Estimates for ideal, clean interfaces

cubic CoGa(110) deposited on hexagonal LaGa2(10-11) / surrogate r²SCAN+rVV10 / work of separation: 2.33 J/m²
hexagonal zirconium diboride (11-20) deposited on cubic titanium nitride (100) / surrogate r²SCAN+rVV10 / work of separation: 2.52 J/m²
Cmcm ScGe(010) on F-43m BN(110) / surrogate r²SCAN+rVV10 (remark: this method failed a lab check: work of separation) / work of separation: 1.85 J/m²
orthorhombic perovskite calcium manganite (010) deposited on monoclinic bismuth vanadate (010) / surrogate r²SCAN+rVV10 / work of separation: 1.76 J/m²
P21/m TaSe3(001) on Pm-3m LuPd(110) / surrogate r²SCAN+rVV10 / work of separation: 2.05 J/m²
P6/mmm ZrB2(0001) on Im-3m Fe(111) / surrogate r²SCAN+rVV10 / work of separation: 4.51 J/m²
marcasite-type nickel diantimonide (110) deposited on cubic TiIr3(110) / surrogate r²SCAN+rVV10 / work of separation: 3.86 J/m²
tetragonal molybdenum disilicide (110) deposited on tetragonal copper gallium diselenide (110) / surrogate r²SCAN+rVV10 (remark: this method failed a lab check: work of separation) / work of separation: 1.29 J/m²
tetragonal V8N(100) deposited on monoclinic niobium diarsenide (10-1) / surrogate r²SCAN+rVV10 / work of separation: 3.39 J/m²
orthorhombic perovskite SrNbO3(010) deposited on hexagonal lanthanum fluoride selenide (10-10) / surrogate r²SCAN+rVV10 (remark: this method failed a lab check: work of separation) / work of separation: 1.25 J/m²
orthorhombic SrSn(111) deposited on tetragonal HgCdTe2(001) [zincblende (100)] / surrogate r²SCAN+rVV10 (remark: this method failed a lab check: work of separation) / work of separation: 0.74 J/m²
inverse perovskite Ti3InN(111) deposited on body-centered cubic molybdenum(111) / surrogate r²SCAN+rVV10 / work of separation: 3.97 J/m²
CrVO4-type indium vanadate (010) deposited on tetragonal silver indium sulfide (101) / surrogate r²SCAN+rVV10 / work of separation: 0.67 J/m²
Pm-3m CoGa(111) on Pn-3m Cu2O(111) / surrogate r²SCAN+rVV10 (remark: this method failed a lab check: work of separation) / work of separation: 2.46 J/m²
P63/mmc Be(10-11) on P63/mmc Mg(10-10) / surrogate r²SCAN+rVV10 / work of separation: 1.78 J/m²
hexagonal Ti2GaC(0001) deposited on monoclinic niobium diantimonide (001) / surrogate r²SCAN+rVV10 / work of separation: 3.84 J/m²